Rough figures, taken from calculations and perturbed at random.

For reference, the approximate PBE0 ε(2-/3-) − Ev for an aluminum vacancy defect in alpha-Al2O3 (remark: v_Al can rearrange into a lower defect) is about 2.13 eV.
The approximate HSE06 value of the ε(1+/0) − Ev for Al on Si's site next to C on Si's site in α-quartz SiO2 (P3221) is 0.46 eV.
As for Hf on La's site next to a vacancy of La in hexagonal La2O3 (P-3m1) (remark: Hf_La–v_La(-4) may not be converged), the ε(3-/4-) − Ev with approximate HSE06 comes out at about 4.64 eV.
The approximate HSE06 value of the ε(5+/4+) − Ev for nitrogen substituting for oxygen next to an aluminum vacancy defect in rhombohedral LaAlO3 (remark: N_O–v_Al(+5) may not be converged; the host may rearrange around N_O–v_Al(+4)) is about 0.70 eV.
Approximate PBE0 puts the ε(0/1-) − Ev for silicon substituting for aluminum next to zirconium substituting for aluminum in wurtzite AlN (P6_3mc) (remark: the host may rearrange around Si_Al–Zr_Al(-1)) at 5.27 eV.
The short answer is that the approximate r2SCAN ε(1+/1-) − Ev for carbon substituting for oxygen next to carbon substituting for oxygen in monoclinic Ga2O3 is about 2.2 eV.
The ε(0/1-) − Ev obtained with approximate r2SCAN for nitrogen substituting for oxygen next to tantalum substituting for zirconium in monoclinic ZrO2 is 4.07 eV.
Going by approximate HSE06, the ε(4+/2+) − Ev for fluorine substituting for oxygen next to nitrogen substituting for oxygen in ordered Hf0.5Zr0.5O2 (Pc, an ordered alloy) should be 2.25 eV.
Q: What is the approximate HSE06 ε(1+/0) − Ev for antisite gallium on the arsenic sublattice next to hydrogen at an interstitial site in zinc blende GaAs? A: about -0.07 eV.
Property: ε(0/1-) − Ev; system: sulfur substituting for nitrogen in w-AlN (remark: at or just beyond a band edge in HSE06); approximate r2SCAN value: 5.12 eV.
According to approximate r2SCAN, the ε(2+/0) − Ev for N on O's site next to Sr on Hf's site in monoclinic HfO2 (P21/c) (remark: N_O–Sr_Hf(0) has rearranged away from the named sites; the host may rearrange around N_O–Sr_Hf(0)) equals 0.67 eV.
[approximate HSE06] The ε(6+/4+) − Ev for nitrogen substituting for oxygen next to nitrogen substituting for oxygen in monoclinic HfO2 (P2_1/c) (remark: N_O–N_O(+6) may not be converged) is 0.02 eV.
This section concerns silicon substituting for indium next to fluorine at an interstitial site in bixbyite In2O3 (remark: the host may rearrange around Si_In–F_i(+1); Si_In–F_i(0) is lower with its parts further apart; Si_In–F_i can rearrange into a lower defect), whose ε(1+/0) − Ev in approximate PBE0 is 2.3 eV.
With exchange and correlation described by approximate HSE06, the ε(0/1-) − Ev for aluminum substituting for silicon next to chlorine substituting for carbon in 4H-SiC (P6_3mc) is about 3.07 eV.
